Estimated by a model fitted to DFT

Compound  Theory  Remark  Result
rhombohedral AgScO2(01-12) with a tetragonal CoGa3(001) overlayer  surrogate r2SCAN+rVV10  this method failed a lab check: work of separation  work per unit area to separate the interface into two free surfaces 1.48 J/m^2
cubic ruthenium aluminide (111) with a face-centered cubic thorium(110) overlayer  surrogate r2SCAN+rVV10  -  work per unit area to separate the interface into two free surfaces 4.95 J/m^2
cubic YMg(110) with a monoclinic Pd7Se2(001) overlayer  surrogate r2SCAN+rVV10  -  work per unit area to separate the interface into two free surfaces 3.65 J/m^2
scheelite-type calcium tungstate (001) with a tetragonal FeNi(001) overlayer  surrogate r2SCAN+rVV10  this method failed a lab check: work of separation  work per unit area to separate the interface into two free surfaces 1.63 J/m^2
C49 zirconium disilicide (010) with a marcasite-type nickel diantimonide (010) overlayer  surrogate r2SCAN+rVV10  -  work per unit area to separate the interface into two free surfaces 2.14 J/m^2
hexagonal potassium bismuthide (0001) with a CdI2-type palladium ditelluride (0001) overlayer  surrogate r2SCAN+rVV10  this method failed a lab check: work of separation  work per unit area to separate the interface into two free surfaces 0.59 J/m^2
interface between indium(101) and rock salt-type sodium fluoride (110)  surrogate r2SCAN+rVV10  this method failed a lab check: a work of adhesion's change between two substrates  reversible work per unit area to separate the interface into two free surfaces 0.44 J/m^2
orthorhombic cadmium diphosphide (100) with a cubic Sr3SnO(110) overlayer  surrogate r2SCAN+rVV10  this method failed a lab check: work of separation  work per unit area to separate the interface into two free surfaces 1.04 J/m^2
orthorhombic barium magnesium fluoride (010) with a monoclinic magnesium tungstate (110) overlayer  surrogate r2SCAN+rVV10  -  work per unit area to separate the interface into two free surfaces 0.7 J/m^2
hexagonal manganese antimonide (10-10) with a hexagonal yttrium disilicide (11-20) overlayer  surrogate r2SCAN+rVV10  -  work per unit area to separate the interface into two free surfaces 1.18 J/m^2
orthorhombic CsS(010) with a rhombohedral KPrO2(10-14) overlayer  surrogate r2SCAN+rVV10  -  work per unit area to separate the interface into two free surfaces 0.29 J/m^2
Fm-3m HfN(100) on C2/c Pd5B2(201)  surrogate r2SCAN+rVV10  -  work per unit area to separate the interface into two free surfaces 3 J/m^2
cubic thorium dioxide (110) with a tetragonal AlGaAs2(112) [zincblende (110)] overlayer  surrogate r2SCAN+rVV10  -  work per unit area to separate the interface into two free surfaces 1.44 J/m^2
cubic lead fluoride (111) with a FeSi-type PdGa(100) overlayer  surrogate r2SCAN+rVV10  this method failed a lab check: work of separation  work per unit area to separate the interface into two free surfaces 0.56 J/m^2
double perovskite tricalcium tungstate (010) with a MgCu2-type NdPt2(110) overlayer  surrogate r2SCAN+rVV10  this method failed a lab check: work of separation  work per unit area to separate the interface into two free surfaces 2.01 J/m^2
hexagonal tungsten diselenide (0001) with a P-Ti3AlC(100) overlayer  surrogate r2SCAN+rVV10  this method failed a lab check: work of separation  work per unit area to separate the interface into two free surfaces 0.91 J/m^2
H-phase Ti2AlN(0001) with a hexagonal Ta3AlC2(0001) overlayer  surrogate r2SCAN+rVV10  -  work per unit area to separate the interface into two free surfaces 6.26 J/m^2
α-Ga(100) with a tetragonal ditantalum silicide (112) overlayer  surrogate r2SCAN+rVV10  -  work per unit area to separate the interface into two free surfaces 3.12 J/m^2
hexagonal hafnium diboride (11-20) with a body-centered cubic radium(100) overlayer  surrogate r2SCAN+rVV10  -  work per unit area to separate the interface into two free surfaces 1.96 J/m^2
P63/mmc ZrNi3(10-10) on Fm-3m Th(110)  surrogate r2SCAN+rVV10  -  work per unit area to separate the interface into two free surfaces 3.71 J/m^2
Td-TaIrTe4(001) with a cubic TiRu(111) overlayer  surrogate r2SCAN+rVV10  -  work per unit area to separate the interface into two free surfaces 2 J/m^2
NaCl-type sodium iodide (110) with a hexagonal zirconium diboride (11-20) overlayer  surrogate r2SCAN+rVV10  this method failed a lab check: work of separation  work per unit area to separate the interface into two free surfaces 0.78 J/m^2
P63/mmc Mg(10-11) on I-4 Ni3P(100)  surrogate r2SCAN+rVV10  -  work per unit area to separate the interface into two free surfaces 2.72 J/m^2
cubic neodymium monoselenide (100) with a tetragonal indium bismuthide (001) overlayer  surrogate r2SCAN+rVV10  -  work per unit area to separate the interface into two free surfaces 0.74 J/m^2
hexagonal lanthanum(0001) with a tetragonal MnPd(110) overlayer  surrogate r2SCAN+rVV10  -  work per unit area to separate the interface into two free surfaces 2.73 J/m^2
Fd-3m Pd13Te3(100) on P-4m2 InGaP2(001) [zincblende (100)]  surrogate r2SCAN+rVV10  this method failed a lab check: work of separation  work per unit area to separate the interface into two free surfaces 2.38 J/m^2
orthorhombic Rb2P3(111) with a hexagonal LaGa2(0001) overlayer  surrogate r2SCAN+rVV10  this method failed a lab check: work of separation  work per unit area to separate the interface into two free surfaces 1.16 J/m^2
hexagonal barium nickelate (10-10) with a rhombohedral bismuth(01-12) overlayer  surrogate r2SCAN+rVV10  this method failed a lab check: work of separation  work per unit area to separate the interface into two free surfaces 0.39 J/m^2
Pm-3m CuAu3(111) on Cmcm MgTi2O5(001)  surrogate r2SCAN+rVV10  this method failed a lab check: work of separation  work per unit area to separate the interface into two free surfaces 0.82 J/m^2
Fm-3m TiN(100) on Pm-3m LaPb3(100)  surrogate r2SCAN+rVV10  -  work per unit area to separate the interface into two free surfaces 1.17 J/m^2
delafossite PtCoO2(11-20) with a Fe2P-type palladium silicide (10-10) overlayer  surrogate r2SCAN+rVV10  -  work per unit area to separate the interface into two free surfaces 2.54 J/m^2
interface between gold(111) and wolframite-type magnesium tungstate (−111)  surrogate r2SCAN+rVV10  this method failed a lab check: a work of adhesion's change between two substrates  reversible work per unit area to separate the interface into two free surfaces 0.5 J/m^2